Machine-learning estimates, not calculations

Compound, Symmetry, Case, Functional, Binding energy Eb (energy released on pairing) for (S_O–Se_O)⁰ from S_O⁰ + Se_O⁰ [eV]
polar orthorhombic HfO2, "Pca21, no. 29", O-site S neighboring O-site Se, surrogate HSE06, 0.44